Surrogate-model predictions

Calculations on Im-3m Ta(110) on C2/m In2Si2O7(010) with ML-estimated r²SCAN+rVV10 (remark: this method failed a lab check: work of separation) yield an ideal work of separation of 2.85 J m-2. Calculations on P63/mmc Ru(0001) on P-3m1 SiTe2(0001) with ML-estimated r²SCAN+rVV10 yield an ideal work of separation of 2.74 J m-2. Calculations on Sr2Ru3O10(100) [C2/m] deposited on Nb3Au(111) [Pm-3n] with ML-estimated r²SCAN+rVV10 yield an ideal work of separation of 4.19 J m-2. Calculations on YF3(010) [Pnma] deposited on KHoS2(10-14) [R-3m] with ML-estimated r²SCAN+rVV10 yield an ideal work of separation of 0.45 J m-2. Calculations on Th(100) [Fm-3m] deposited on CuAl2(110) [I4/mcm] with ML-estimated r²SCAN+rVV10 yield an ideal work of separation of 2.58 J m-2. With ML-estimated r²SCAN+rVV10, we obtain for NdS(100) [Fm-3m] deposited on KMgF3(110) [Pm-3m] (remark: this method failed a lab check: work of separation) an ideal work of separation of 0.85 J m-2. Calculations on Pd(001) on RhSi(110) (FeSi structure) with ML-estimated r²SCAN+rVV10 (remark: this method has passed no lab check, and failed one on pairs that react) yield an ideal work of separation of 3.84 J m-2. With ML-estimated r²SCAN+rVV10, we obtain for AgBr(110) [Fm-3m] deposited on NaInSe2(10-14) [R-3m] an ideal work of separation of 0.6 J m-2. With ML-estimated r²SCAN+rVV10, we obtain for SrMoO4(001) [I41/a] deposited on PbTiO3(100) [Pm-3m] an ideal work of separation of 1.3 J m-2. With ML-estimated r²SCAN+rVV10, we obtain for Fm-3m TaN(100) on P4/mmm CuAu(001) an ideal work of separation of 2.28 J m-2. Calculations on NbB(111) [Cmcm] deposited on TiAl(001) [P4/mmm] with ML-estimated r²SCAN+rVV10 yield an ideal work of separation of 5.16 J m-2. Calculations on CuAu3(110) [Pm-3m] deposited on In(001) [I4/mmm] with ML-estimated r²SCAN+rVV10 yield an ideal work of separation of 2.27 J m-2.